Calculated results with some random noise added

approximate HSE06 gives a complex of nitrogen on the carbon site and substitutional sulfur on the carbon sublattice in 4H-SiC a binding energy with pair and constituents neutral of 0.57 eV.
approximate HSE06 predicts that a complex of yttrium at a hafnium site and yttrium replacing a hafnium atom in monoclinic HfO2 has a complex binding energy, Y_Hf(0) + Y_Hf(0) → Y_Hf–Y_Hf(0) of 0.24 eV.
approximate HSE06 predicts that a Hf_Si substitution next to a lithium interstitial in low quartz (SiO2) (remark: the host may rearrange around Hf_Si–Li_i(-1); the host may rearrange around Li_i(-1)) has a complex binding energy, Hf_Si(0) + Li_i(-1) → Hf_Si–Li_i(-1) of 1.39 eV.